Surrogate-model predictions

- Pm-3m SrHg(100) on I41/amd Mo2N(101): surrogate r2SCAN+rVV10 work of separation 2.64 J/m²
- orthorhombic ScGe (010) on tetragonal WSi₂ (110): surrogate r2SCAN+rVV10 work of separation 2.86 J/m²
- K (110)/IrO₂ (100): surrogate r2SCAN+rVV10 (remark: this method has passed no lab check, and failed one on pairs that react) work of separation 2.23 J/m²
- chalcopyrite ZnSnSb₂ (110) on half-Heusler ThNiSn (110): surrogate r2SCAN+rVV10 work of separation 1.86 J/m²